Values estimated by a neural network for possibly hypothetical materials.

Dy₃AlIn₆Sb₃Se₅ (I23) by ML-r2SCAN+rVV10 => E_f -0.88 eV per atom
Sr2VMoO6 (C2/m) by ML-r2SCAN+U (remark: without LO-TO splitting) => maximum zone-center phonon frequency (no LO-TO splitting) 772 cm⁻¹
amorphous aluminum zirconium hafnium yttrium oxynitride (Al₀.₆Zr₀.₃₂Hf₀.₀₄Y₀.₀₄O₀.₆₈₈N₀.₆₆₁) by ML-r2SCAN (remark: a learned potential made the glass) => zero-frequency dielectric constant 16.7
Na₃AlS₃ (C2/c), (101̄)-oriented surface by ML-r2SCAN+rVV10 => IP 4.76 eV